Estimated by a model fitted to DFT

According to ML-estimated r2SCAN+rVV10, Pt (111) in contact with MoB (112) (α-MoB structure) (remark: this method has passed no lab check, and failed one on pairs that react) has an interfacial work of separation of 4.34 J m-2.

According to ML-estimated r2SCAN+rVV10, Pm-3m LuMg(110) on Fm-3m CoSi2(111) has an interfacial work of separation of 3.18 J m-2.

According to ML-estimated r2SCAN+rVV10, Pm3̄m ThRh₃ (100) on a Pm3̄m HfRu (111) substrate has an interfacial work of separation of 5.17 J m-2.

At the ML-estimated r2SCAN+rVV10 level, Fm3̄m ThSe (100) on a P4₂/mnm ZnF₂ (100) substrate (remark: this method failed a lab check: work of separation) shows an interfacial work of separation of 1.11 J m-2.

At the ML-estimated r2SCAN+rVV10 level, Immm Nb3B4(001) on Pmc21 ScAlN2(110) [wurtzite (10-10)] (remark: this method failed a lab check: work of separation) shows an interfacial work of separation of 2.56 J m-2.

At the ML-estimated r2SCAN+rVV10 level, P4/mmm NbIr (101) on a Pm3̄n Mo₃Ga (100) substrate shows an interfacial work of separation of 4.94 J m-2.

According to ML-estimated r2SCAN+rVV10, I4/mmm OsAl₂ (110) on a P3̄m1 CaMg₂Sb₂ (0001) substrate has an interfacial work of separation of 1.71 J m-2.

At the ML-estimated r2SCAN+rVV10 level, Fd3̄m LiGa (111) on an I4₁/amd Sn (101) substrate shows an interfacial work of separation of 1.12 J m-2.